Estimates for ideal, clean interfaces

Task: estimate the estimated r2SCAN+rVV10 result for trigonal Li2CeP2(0001)/trigonal CaMg2N2(0001).
Answer: work of separation 0.72 J/m²